Estimates for ideal, clean interfaces

| Compound | Functional | Remark | Interfacial work of separation [J/m²] |
|---|---|---|---|
| C2/m Nb2Se(001) on Fd-3m YNi2(110) | ML-estimated r2SCAN+rVV10 | - | 2.48 |
| hexagonal AuSn(0001) on a hexagonal Nb4AlC3(0001) substrate | ML-estimated r2SCAN+rVV10 | - | 3.42 |
| P4/mmm Sr2Nb5O9(001) on Pm-3m TbMg(110) | ML-estimated r2SCAN+rVV10 | - | 1.95 |
| Fm-3m NdSb(100) on I41md NbP(101) | ML-estimated r2SCAN+rVV10 | - | 1.75 |
| P213 PtAl(100) on P42/n Zr3Ge(100) | ML-estimated r2SCAN+rVV10 | - | 3.11 |
| tetragonal MnGa(001) on a cubic Pt(111) substrate | ML-estimated r2SCAN+rVV10 | - | 5.2 |
| F-43m CuCl(111)A on P63/mmc BaAgP(0001) | ML-estimated r2SCAN+rVV10 | - | 0.63 |
| tetragonal Ta2Se(001) on a rhombohedral Ga2O3(10-11) substrate | ML-estimated r2SCAN+rVV10 | this method failed a lab check: work of separation | 0.57 |
| hexagonal TaSi2(10-10) on a tetragonal AgAlTe2(101) substrate | ML-estimated r2SCAN+rVV10 | this method failed a lab check: work of separation | 1.37 |
| Imm2 Cu2GeTe3(121) on Cmc21 Zn2PN3(100) | ML-estimated r2SCAN+rVV10 | this method failed a lab check: work of separation | 0.65 |
| hexagonal ScB2(10-11) on a cubic KZnF3(110) substrate | ML-estimated r2SCAN+rVV10 | this method failed a lab check: work of separation | 1.6 |
| I-42m Cu2CdSiTe4(103) on Pmc21 AlGaN2(010) [wurtzite (10-10)] | ML-estimated r2SCAN+rVV10 | - | 0.77 |
| tetragonal Ta5Si3(110) on a cubic FeRh(110) substrate | ML-estimated r2SCAN+rVV10 | - | 4.22 |
| Sn(100) on Zr-ended Zr2SnC(0001) (211 MAX structure) | ML-estimated r2SCAN+rVV10 | this method has passed no lab check, and failed one on pairs that react | 3.22 |
| Fm-3m PbF2(111) on F-43m BeTe(110) | ML-estimated r2SCAN+rVV10 | - | 0.78 |
| tetragonal V8N(110) on a tetragonal Si3Ge(110) [diamond structure (100)] substrate | ML-estimated r2SCAN+rVV10 | this method failed a lab check: work of separation | 3.85 |
| Nb(110) on KTaO3(110) (cubic perovskite structure) | ML-estimated r2SCAN+rVV10 | this method failed a lab check: a work of adhesion's change between two substrates | 1.8 |
| R-3c Ni3C(11-23) on I-42d CuAlS2(103) | ML-estimated r2SCAN+rVV10 | this method failed a lab check: work of separation | 2.14 |
| Fd-3m ScNi2(111) on C2/c Nb2O5(100) | ML-estimated r2SCAN+rVV10 | this method failed a lab check: work of separation | 2.35 |
| cubic PtIn2(111) on a cubic Co2MnGa(100) substrate | ML-estimated r2SCAN+rVV10 | - | 2.62 |
| Cmc21 K2Se3(100) on Cmcm NaAlF4(010) | ML-estimated r2SCAN+rVV10 | - | 0.18 |
| LaScO3(010) (orthorhombic perovskite type)/Pd(001) interface | ML-estimated r2SCAN+rVV10 | this method failed a lab check: a work of adhesion's change between two substrates | 1.52 |
| cubic Nb(111) on a trigonal Ta2C(0001) substrate | ML-estimated r2SCAN+rVV10 | - | 4.35 |
| cubic TiIr3(111) on a cubic Na2S(111) substrate | ML-estimated r2SCAN+rVV10 | this method failed a lab check: work of separation | 0.59 |
| tetragonal CoPt(001) on a tetragonal Pd4S(100) substrate | ML-estimated r2SCAN+rVV10 | - | 3.75 |
| cubic AlAs(100) on a trigonal TiS2(0001) substrate | ML-estimated r2SCAN+rVV10 | - | 0.68 |
| In2O3(0001) (corundum structure)/Ta(110) interface | ML-estimated r2SCAN+rVV10 | this method failed a lab check: a work of adhesion's change between two substrates | 3.63 |
| orthorhombic Ni2Si(001) on a rhombohedral PtCoO2(0001) substrate | ML-estimated r2SCAN+rVV10 | - | 5.72 |
| LaOBr(001) (matlockite type)/Re(0001) interface | ML-estimated r2SCAN+rVV10 | this method failed a lab check: a work of adhesion's change between two substrates | 0.52 |
| rhombohedral YOF(0001) on a hexagonal ZnO(0001)A substrate | ML-estimated r2SCAN+rVV10 | - | 1.01 |
| Fm-3m YH2(110) on I41/amd TiO2(101) | ML-estimated r2SCAN+rVV10 | this method failed a lab check: work of separation | 1.83 |
| P2/c InTaO4(110) on Fm-3m K2Se(110) | ML-estimated r2SCAN+rVV10 | - | 1.42 |